# Machine-learning estimates for real and hypothetical materials (not calculations)

1L-α-In2Se3 (tetrahedral In down) supported on Pd(111) was studied in ML-r²SCAN+rVV10 with HSE06 band edges (remark: this method failed a lab check), where its electron barrier equals 0.61 eV.
1L-PtSe2 supported on AuIn2(111) was studied in ML-r²SCAN+rVV10 with HSE06 band edges (remark: this method failed a lab check), where its electron barrier equals 0.75 eV.
1L-PtS2 supported on ZrSiS was studied in ML-r²SCAN+rVV10 with HSE06 band edges (remark: this method failed a lab check), where its electron barrier equals 0.72 eV.
Within ML-r²SCAN+rVV10 with HSE06 band edges, 1L-GaSe supported on Hf(0001) (remark: this method failed a lab check) is found to have an electron barrier of 1.60 eV.